Output of a DFT surrogate for real and hypothetical materials (not simulated directly):

With ML-r2SCAN+rVV10, we obtain for amorphous silicon aluminum oxynitride (Si0.72Al0.28O1.353N0.338) (remark: a learned potential made the glass) a formation energy per atom of -2.6 eV per atom.

Calculations on Na4Hf2O (11-1) (space group C2/c) with ML-PBEsol yield a vacuum work function of 2.6 eV.

With ML-r2SCAN, we obtain for the (100) surface of Gd3Mn3Pt2N2 (space group P-4m2) an E_surf of 1.4 J/m².

With ML-r2SCAN+rVV10 with HSE06 band edges, we obtain for Cu(001) on SrO(001) (rock salt structure) an electron injection barrier of 2.2 eV.